Estimates, from a fitted model

ML-estimated average atomic volume [Å³]
Ba2InC2O6F3 | 13.9
Sr$_6$Pt$_6$P$_{17}$ | 19.7
Li$_9$Y$_3$Si$_{12}$O$_{32}$F$_2$ | 11.8
Zn$_2$(SeO$_4$)(OH)$_2$ | 10.8
MnNa$_6$O$_4$ | 14.2
P21/m EuPSe2O8 | 13.6
LaGe$_2$ | 23
Cs$_6$Nd$_3$Ge$_5$O$_6$F$_{17}$ | 18.7
CoC3SO3 | 17.9
ZrNiS2 | 17.1
Ag$_2$PdP$_2$Se$_7$ | 24
P21/c K0.2Na0.8H3PC2N3O4 | 10.8
CsErZn0.98Cd0.02Te3 | 35
SrCIBrO | 26
Ce2CoRh8 | 16.2
CaPH$_4$O$_5$Cl | 11.3
Sm$_4$PtAs$_2$Se$_{10}$ | 24
Ba(AgO)$_2$ | 18.5
ICl$_5$ | 30
HC$_5$BrN$_3$ClO (P2$_1$/c, no. 14) | 14.9
Ba$_3$Bi$_2$Te$_6$ | 38
SmFe₄Ga₈ | 15.3
Cr3Pd0.95Pt0.05 | 13.0
Mn8Zn2Ge4Sb2O23 | 11.8
Sm$_{1.6}$La$_{0.4}$O$_3$ | 15.6
Rb$_2$CrI$_4$O$_{14}$ | 16.6
Li$_3$Sm$_2$AlSi$_3$Ge$_2$ | 18.3
Sr$_3$NbGa$_3$(GeSe$_7$)$_2$ | 26
TlH$_2$C$_6$S$_4$I$_4$Pt$_2$ | 24
H$_4$C$_8$SeINF$_2$ | 13.8
Sm(CuO)$_3$ | 13.4
NbBr$_{0.32}$H$_{7.68}$N$_2$OF$_5$ | 9.7